Estimated by a model fitted to DFT

Formula, Space group, Case, Theory, Result
C, Fd-3m, complex of a Ga_C substitution and a Fe_i interstitial, estimated HSE06, energy released by the reaction Ga_C(-1) + Fe_i(0) → Ga_C–Fe_i(-1) 0.63 eV
silicon (Si), -, vanadium interstitial defect next to a Se substitutional, ML-HSE06, E_bind (isolated defects minus complex) for neutral defects 1.23 eV
3C-SiC, -, chlorine at a carbon site next to phosphorus replacing a silicon atom, estimated HSE06, pair binding energy at total charge +2 0.6 eV
α-Al2O3, R-3c, Ba on Al's site next to Si on O's site, ML-estimated HSE06, binding energy (positive if they attract) (Fermi level at the conduction band's bottom) -0.11 eV
monoclinic HfO2, -, Na at an interstitial site as a nearest neighbour of the Sc-on-Hf substitution, ML-predicted HSE06, binding energy for E_F pinned at the host's own trapped hole's level 0.14 eV
bixbyite Sc2O3, -, "extra, interstitial Li atom beside Sn in place of one Sc atom", ML-predicted HSE06, complex binding energy for total charge +2 -0.17 eV
wurtzite ZnO, -, F_i interstitial paired with a Mn_i interstitial, ML-HSE06, binding energy (positive if they attract) (between neutral defects) 2.49 eV
ZnTe, F-43m, 1NN complex of Mn occupying one Zn site with Al at a site normally held by Zn, ML-estimated HSE06, binding energy when E_F lies at the valence band's top -0.01 eV
beta-Ga2O3, -, boron in place of one gallium atom next to interstitial nickel, surrogate HSE06, complex binding energy for total charge 0 0.71 eV
bulk 2H-MoS2, -, C on S's site next to In on Mo's site, ML-estimated HSE06, binding energy for E_F pinned at the valence band's top 0.46 eV
β-Si3N4, P63/m, Al-on-Si substitution paired with O substituting for N at nearest-neighbour distance, estimated HSE06, pair binding energy (Al_Si(-1) + O_N(-1) → Al_Si–O_N(-2)) -0.38 eV
wurtzite GaN, -, C in place of one Ga atom paired with a Ga interstitial, surrogate HSE06, neutral complex dissociation energy 4.29 eV
InGaZnO4, P2/m, "substitutional sodium on the indium sublattice beside manganese on the indium site, an ordered alloy", estimated HSE06, neutral-state association energy 1.35 eV
germanium, -, Ru substituting for Ge in the first coordination shell of the Ge monovacancy, surrogate HSE06, binding energy (positive if they attract) (between neutral defects) 2.44 eV
"SiGe, ordered as zinc blende (the real alloy is random)", -, Bi_Si substitution beside Bi substituting for Ge, ML-HSE06, binding energy (positive if they attract) (Bi_Ge(+1) + Bi_Si(+1) → Bi_Ge–Bi_Si(+2)) -0.31 eV
zinc-blende ZnS, F-43m, nearest-neighbour pair of a single F atom replacing S and B occupying one Zn site, ML-predicted HSE06, binding energy at E_F = the valence band's top 0.09 eV